1. Zn0.4375Cd0.5625S0.25Te0.75/GaAs0.0625Sb0.9375 heterostructure, strained to InAs (001): ML-HSE06 + SOC (remark: this method failed a lab check) CBM of the second layer relative to the first layer 0.01 eV
2. In0.1875Al0.5625Ga0.25As0.875P0.125/In0.125Al0.25Ga0.625N0.3125Sb0.6875 heterostructure, strained to GaAs (110): ML-HSE06 + SOC (remark: this method failed a lab check) CBM of the second layer relative to the first layer -0.30 eV
3. In0.1875Al0.8125N/Mg0.1875Zn0.8125O heterostructure, strained to ZnO (0001): ML-HSE06 + SOC (remark: this method failed a lab check) CBM of the second layer relative to the first layer -0.47 eV
4. In0.6875Ga0.3125As/In0.5625Al0.3125Ga0.125P heterostructure, strained to GaAs (001): ML-HSE06 + SOC (remark: this method failed a lab check) CBM of the second layer relative to the first layer 0.83 eV
5. Al0.5625Ga0.4375As0.9375Sb0.0625/GaAs0.5625P0.4375 heterostructure, strained to GaP0.9375Sb0.0625 (110): ML-HSE06 + SOC (remark: this method failed a lab check) CBM of the second layer relative to the first layer 0.40 eV
6. GaAs0.0625Sb0.9375/In0.9375Al0.0625As0.9375Sb0.0625 heterostructure, strained to GaSb (001): ML-HSE06 + SOC (remark: this method failed a lab check) CBM of the second layer relative to the first layer -0.71 eV
7. Al0.6875Ga0.3125Sb/AlSb heterostructure, strained to In0.1875Al0.8125Sb (001): ML-HSE06 + SOC (remark: this method failed a lab check) CBM of the second layer relative to the first layer 0.04 eV
8. In0.625Al0.0625Ga0.3125P/In0.0625Al0.9375As heterostructure, strained to InP (001): ML-HSE06 + SOC (remark: this method failed a lab check) CBM of the second layer relative to the first layer 0.22 eV
9. GaAs/In0.3125Al0.6875As0.5P0.5 heterostructure, strained to GaAs (001): ML-HSE06 + SOC (remark: this method failed a lab check) CBM of the second layer relative to the first layer 0.14 eV
10. Al0.25Ga0.75N/InN heterostructure, strained to GaN (10−10): ML-HSE06 + SOC (remark: this method failed a lab check) CBM of the second layer relative to the first layer -1.48 eV
11. In0.3125Ga0.6875P/In0.5Ga0.5As0.9375P0.0625 heterostructure, strained to GaAs (001): ML-HSE06 + SOC (remark: this method failed a lab check) CBM of the second layer relative to the first layer -0.58 eV
12. In0.625Al0.375As0.5625P0.4375/In0.4375Al0.5Ga0.0625P heterostructure, strained to InP (001): ML-HSE06 + SOC (remark: this method failed a lab check) CBM of the second layer relative to the first layer 0.05 eV
13. GaAs/AlSb on In0.6875Al0.3125P(110): ML-HSE06 + SOC (remark: this method failed a lab check) CBM of the second layer relative to the first layer 0.22 eV
14. In0.875Al0.125As/GaP0.375Sb0.625 heterostructure, strained to GaAs0.125Sb0.875 (001): ML-HSE06 + SOC (remark: this method failed a lab check) CBM of the second layer relative to the first layer 0.54 eV
15. Al0.5In0.5As0.9375P0.0625/Zn0.75Mg0.25S0.5Se0.3125Te0.1875 heterostructure, strained to Si0.9375Ge0.0625 (110): ML-HSE06 + SOC (remark: this method failed a lab check) CBM of the second layer relative to the first layer 0.30 eV
16. GaAs/In0.5Al0.1875Ga0.3125P heterostructure, strained to GaAs (110): ML-HSE06 + SOC (remark: this method failed a lab check) CBM of the second layer relative to the first layer 0.28 eV
17. Al0.375Ga0.625As0.25Sb0.75/InP heterostructure, strained to InP (001): ML-HSE06 + SOC (remark: this method failed a lab check) CBM of the second layer relative to the first layer -0.66 eV
18. In0.8125Ga0.1875As/AlSb on GaAs0.125Sb0.875(001): ML-HSE06 + SOC (remark: this method failed a lab check) CBM of the second layer relative to the first layer 1.29 eV
19. InAs/Al0.375Ga0.625As0.75Sb0.25 heterostructure, strained to GaAs (001): ML-HSE06 + SOC (remark: this method failed a lab check) CBM of the second layer relative to the first layer 0.96 eV
20. In0.5625Ga0.4375As/CdS heterostructure, strained to InAs (110): ML-HSE06 + SOC (remark: this method failed a lab check) CBM of the second layer relative to the first layer 0.33 eV
21. In0.3125Ga0.6875As/In0.6875Al0.3125As0.8125Sb0.1875 heterostructure, strained to InAs0.625P0.375 (001): ML-HSE06 + SOC (remark: this method failed a lab check) CBM of the second layer relative to the first layer 0.32 eV
22. AlN/In0.375Al0.625N heterostructure, strained to AlN (0001): ML-HSE06 + SOC (remark: this method failed a lab check) CBM of the second layer relative to the first layer -1.58 eV
23. Al0.75Ga0.25Sb/GaSb on In0.125Al0.875Sb(001): ML-HSE06 + SOC (remark: this method failed a lab check) CBM of the second layer relative to the first layer -0.58 eV
24. In0.25Ga0.75As0.25P0.75/In0.1875Ga0.8125As heterostructure, strained to GaAs (001): ML-HSE06 + SOC (remark: this method failed a lab check) CBM of the second layer relative to the first layer -0.39 eV